Y$_4$Zr$_4$Ti$_3$FeNi$_{12}$ (P2); ML-r2SCAN; predicted band gap 0.00 eV
BeZn$_5$Cd$_3$Fe$_3$S$_6$ (P1); ML-r2SCAN and r2SCAN+rVV10; static permittivity 20.2
V2AmK2RbO8 (No. 164); ML-r2SCAN; hole mass 13.9 m_e
Ti2GeC4 (P4/mbm); ML-HSE06; predicted band gap 0.00 eV